Output of a DFT surrogate for materials that may not exist (not calculations).

ML-r2SCAN+rVV10 with HSE06 band edges run on P63/mmc Zr2InN(0001) on Fm-3m Ar(111) (remark: this method failed a lab check) finished: electron barrier = 3.68 eV
ML-r2SCAN with HSE06's shift run on amorphous titanium zirconium niobium oxide (Zr/(Ti+Zr+Nb) = 0.39, Nb/(Ti+Zr+Nb) = 0.16) (remark: a learned potential made the glass; this method failed a lab check) finished: estimated Tauc gap = 4.18 eV
ML-r2SCAN run on Ag₃Au/a-SiO₂ gate stack (remark: a learned potential made the glass; this method failed a lab check) finished: effective work function = 4.06 eV
ML-r2SCAN, quasi-harmonic to first order run on dysprosium zirconium nitride Dy₃ZrN₄ [Cmmm, orthorhombic] finished: mean linear thermal expansion at 300 K by r2SCAN = 7.5 10⁻⁶/K
ML-r2SCAN run on Mo₆YP₃N₅ [C2/m, monoclinic], neutral P vacancy defect (VP), P-rich finished: formation energy = 2.42 eV
ML-r2SCAN with HSE06 band edges run on KZn₂BO₃Cl₂ [R32, rhombohedral], Cl vacancy defect (VCl), in the growth that favours it most (remark: further charges may be stable) finished: formation energy with Fermi level in mid gap = 0.61 eV
ML-r2SCAN+rVV10 run on Pd(111)/TaSi₂(101̄1) (remark: this method failed a lab check) finished: work of separation = 4.38 J/m²
ML-r2SCAN+rVV10 run on Fm-3m SrF2(111) on P213 FeSi(100) (remark: this method failed a lab check) finished: work of separation = 0.77 J/m²
ML-r2SCAN, without spin-orbit coupling, over all directions run on yttrium rhodium oxide YRh₃O₆ [Pna2₁, orthorhombic] finished: electron effective mass = 2.34 m_e
ML-r2SCAN+rVV10 with HSE06 band edges run on monoclinic TaTe₂(201̄) on orthorhombic ZnSiN₂(120) (remark: this method failed a lab check) finished: electron barrier = 2.98 eV
ML-HSE06 run on calcium zirconium oxide Ca₃Zr₂O₇ [I4/mmm, tetragonal], (1 1 4) surface, from the bulk band edges finished: ionization potential = 5.68 eV
ML-HSE06 run on indium yttrium oxide In₃YO₆ [P2₁/c, monoclinic] finished: estimated band gap = 3.41 eV
ML-r2SCAN run on Ti5Cr3Si4C5 [C2/m] finished: plasma frequency = 2.15 eV
ML-r2SCAN+U and HSE06 run on gallium titanium oxide GaTi₃O₆ [P6₃/mcm, hexagonal] finished: electronic permittivity = 5.57
ML-r2SCAN+rVV10 run on barium copper gold oxide BaCu₂Au₆O₁₂ [P2/m, monoclinic], (1 0 1̄) surface finished: ionization potential = 5.71 eV
ML-r2SCAN+rVV10 with HSE06 band edges run on monolayer GeSe on TaC(100) (remark: this method failed a lab check) finished: electron barrier = 0.44 eV
ML-PBEsol run on LiCr2S4 [Fd-3m] finished: bulk modulus = 76 GPa
ML-HSE06 with spin–orbit coupling run on In₀.₇₅Ga₀.₂₅As₀.₈₁₂₅Sb₀.₁₈₇₅/AlₓGa₁₋ₓSb (x = 0.0625) heterostructure, strained to InAs (001) (remark: this method failed a lab check) finished: hole barrier from the first layer into the second = -0.37 eV
ML-r2SCAN with HSE06's shift run on a-Se-Al-As-S (30 at.% Al, 14 at.% As and 4 at.% S, balance Se) (remark: a learned potential made the glass; this method failed a lab check) finished: estimated Tauc gap = 2.23 eV
ML-r2SCAN+rVV10 with HSE06 band edges run on F-43m BAs(110) on Pnma MgB4(101) finished: valence offset (film less substrate) = -0.76 eV
ML-r2SCAN run on rubidium strontium fluoride Rb₆SrF₈ [Fm3̄m, cubic] finished: static dielectric constant = 5.88
ML-r2SCAN+rVV10 with HSE06 band edges run on cubic ScSe(100) on orthorhombic La₃TaO₇(001), lattice match 2 (remark: this method failed a lab check) finished: electron barrier = 0.71 eV
ML-r2SCAN run on rhenium copper germanide ReCuGe [Pnma, orthorhombic], (0 0 1) surface finished: surface energy = 1.46 J/m2
ML-r2SCAN run on bismuth sulfide Bi₃S₄ [R3̄m, rhombohedral] finished: resistivity at 300 K = 122 μΩ cm
ML-r2SCAN+rVV10 with HSE06 band edges run on ordered Cd₀.₂Zn₀.₈Te₀.₈Se₀.₂ [Imm2, orthorhombic], substitutional Sb on the Te site (SbTe), in the growth that favours it most (remark: further charges may be stable) finished: formation energy with Fermi level in mid gap = 0.44 eV
ML-r2SCAN run on lithium strontium manganese nitride Li₃SrMnN₃ [R3̄, rhombohedral], neutral N vacancy defect (VN), N-rich finished: formation energy = 2.73 eV
ML-GW (G0W0@HSE06) run on Hf-Ni-Bi compound HfNiBi [F4̄3m, cubic] finished: estimated band gap = 0.13 eV
ML-HSE06, on the structure from r2SCAN+U run on copper hafnium oxide CuHfO₃ [Cc, monoclinic] finished: electronic permittivity = 4.62
ML-r2SCAN run on Nb in Co at 550 K finished: free energy of segregation to grain boundaries = -0.55 eV
ML-r2SCAN run on PtZrY₂Ra₄O₁₂ [R3̄m, rhombohedral] finished: shear modulus = 70 GPa
ML-r2SCAN run on amorphous Mg60Si32Ti8 oxynitride with 30% N (remark: a learned potential made the glass) finished: formation energy = -2.35 eV/atom
ML-r2SCAN+rVV10 with HSE06 band edges run on Na2Pd2US4 [P-31m], Sm on Pd's site (remark: further charges may be stable; 4f levels left out) finished: transition level above valence band (0/-1) = 1.25 eV